Surrogate-model predictions for materials that may not exist (not simulated directly):

ML-DFT-r2SCAN run on amorphous Ti0.64Al0.2La0.16O1.82 (remark: a learned potential made the glass) finished: total dielectric constant (electronic + ionic) = 24.1
ML-DFT-r2SCAN run on tetragonal ruthenium magnesium silicide (Ru2MgSi) in P4/mmm finished: modulus of elasticity in shear = 106 GPa
ML-r²SCAN+rVV10 run on bilayer FeS2 (remark: this method failed a lab check) finished: interfacial work of separation = 0.495 J/m2
ML-r²SCAN+rVV10 run on antimony trisulfide (100) deposited on ScPd3(100) (remark: this method failed a lab check) finished: separation work = 2.04 J/m2
ML-r²SCAN+rVV10 run on Ca5Al2Sb6 in Pbam finished: bulk modulus B = 44.6 GPa
ML-DFT-r2SCAN run on orthorhombic scandium cobalt germanide (ScCoGe) in Pnma, neutral missing Ge atom, Ge-rich finished: formation energy = 3.67 eV
an ML model of a learned potential run on amorphous Al44Mg35As21 oxide finished: mass density (ρ) = 3.16 g/cm^3
ML-HSE06 + spin-orbit coupling run on Al0.4375In0.5625As–aluminum arsenide heterointerface on AlAs(110) (remark: this method failed a lab check) finished: valence band offset ΔE_v (positive if lower in AlAs) = 0.57 eV
ML-DFT-r2SCAN run on orthorhombic Zn9GeS10 in C2221 finished: m_e* = 0.60 m0
ML-r²SCAN+rVV10 run on trigonal Y2SrNaBr6Cl3 in P-31c finished: m_e* = 2.58 m0
ML-DFT-r2SCAN run on Hf in P6/mmm, dilute Sn solute finished: ΔH_sol (elemental solute reference) = -0.74 eV
ML-r²SCAN+rVV10 run on monoclinic CdK2IBr2Cl in P21/m finished: hole effective mass = 1.91 m0